crystal & symmetry & case & functional & result \\
\hline
C$_2$H$_5$N$_{11}$O$_2$ & P$\bar{1}$ & - & ML-r2SCAN+rVV10 & hole effective mass m$_h$* 10.2 mₑ \\
MgMnBr$_4$ & P2/m & - & ML-r2SCAN+U+rVV10 & hole effective mass m$_h$* 1.98 mₑ \\
NaBi2SbO6 & R3 & - & ML-DFT (r2SCAN) & hole effective mass m$_h$* 5.3 mₑ \\
Mg$_2$Sn$_3$O$_8$ & P4$_3$32 & - & ML-DFT (r2SCAN) & hole effective mass m$_h$* 9.3 mₑ \\
Ba$_2$Pa$_3$PuO$_{12}$ & R$\bar{3}$m & - & ML-DFT (r2SCAN) & hole effective mass m$_h$* 9.0 mₑ \\
cobalt dititanate & Cmcm & - & ML-r2SCAN+U & hole effective mass m$_h$* 5.6 mₑ \\
Hf$_2$GeCl$_{11}$ & P4mm & - & ML-DFT (r2SCAN) & hole effective mass m$_h$* 6.2 mₑ \\
AgSnF4 & P-1 & - & ML-DFT (r2SCAN) & hole effective mass m$_h$* 2.95 mₑ \\
Li4TiZnTeO9 & P-31c & - & ML-DFT (r2SCAN) & hole effective mass m$_h$* 2.87 mₑ \\
Cu4TiTe4 & I-42m & - & ML-r2SCAN+rVV10 & hole effective mass m$_h$* 0.78 mₑ \\
Cs$_3$CrF$_6$ & C2/m & - & ML-r2SCAN+U & hole effective mass m$_h$* 48 mₑ \\
Nd$_3$AlO$_6$ & Cmc2$_1$ & - & ML-DFT (r2SCAN) & hole effective mass m$_h$* 2.59 mₑ \\
Ac$_2$SiF$_2$ & P$\bar{3}$m1 & - & ML-r2SCAN+rVV10 & hole effective mass m$_h$* 1.53 mₑ \\
Si4SeS7 & Cccm & - & ML-r2SCAN+rVV10 & hole effective mass m$_h$* 2.05 mₑ \\
CsK$_2$Ag$_3$Sb$_2$ & R$\bar{3}$m & - & ML-r2SCAN+rVV10 & hole effective mass m$_h$* 0.69 mₑ \\
VGe$_2$PH$_6$C$_2$O$_6$ & Pmmn & - & ML-r2SCAN+rVV10 & hole effective mass m$_h$* 5.1 mₑ \\
Rb6NaCe6Zr3Cu3S20 & P-421m & - & ML-r2SCAN+rVV10 & hole effective mass m$_h$* 33 mₑ \\
TiTl3As3Pb2S6O6 & Cc & - & ML-r2SCAN+rVV10 & hole effective mass m$_h$* 3.17 mₑ \\
MoH$_4$Si$_8$O$_6$ & P$\bar{1}$ & - & ML-r2SCAN+rVV10 & hole effective mass m$_h$* 2.19 mₑ \\
Cs3ScTa2O8 & P-3m1 & - & ML-DFT (r2SCAN) & hole effective mass m$_h$* 4.8 mₑ \\
NiIn$_2$SiO$_6$ & R3 & - & ML-r2SCAN+U & hole effective mass m$_h$* 5.6 mₑ \\
SrMo2(PO4)3 & P-1 & - & ML-r2SCAN+U & hole effective mass m$_h$* 12.2 mₑ \\
LiGaGeSe$_4$ & P$\bar{1}$ & carriers: holes & ML-HSE06 with spin-orbit coupling where it matters, averaged at 300 K, over all directions & average hole effective mass (HSE06) 1.01 mₑ \\
Cs$_3$Nb$_2$I$_9$ & P6$_3$/mmc & - & ML-r2SCAN+rVV10 & hole effective mass m$_h$* 3.5 mₑ \\
ordered Cs$_{1.5}$K$_{0.5}$ThTe$_3$ & C2/m & - & ML-r2SCAN+rVV10 & hole effective mass m$_h$* 1.46 mₑ \\
MgBe$_{15}$CuH$_3$PtO$_{19}$ & P$\bar{1}$ & - & ML-DFT (r2SCAN) & hole effective mass m$_h$* 10.2 mₑ \\
PaP$_2$S$_6$ & P4$_2$/m & - & ML-r2SCAN+rVV10 & hole effective mass m$_h$* 9.9 mₑ \\
CoSeCl & P3m1 & - & ML-r2SCAN+rVV10 & hole effective mass m$_h$* 2.81 mₑ \\
ordered YTaSi$_{0.5}$Ge$_{0.5}$O$_6$ & P$\bar{1}$ & - & ML-DFT (r2SCAN) & hole effective mass m$_h$* 6.3 mₑ \\
AuAlBr$_3$Cl & P1 & - & ML-r2SCAN+rVV10 & hole effective mass m$_h$* 2.33 mₑ \\
Rb$_6$Ba$_2$CaI$_{12}$ & R$\bar{3}$ & - & ML-DFT (r2SCAN) & hole effective mass m$_h$* 6.5 mₑ \\
calcium phosphide & R$\bar{3}$c & - & ML-r2SCAN+rVV10 & hole effective mass m$_h$* 1.64 mₑ \\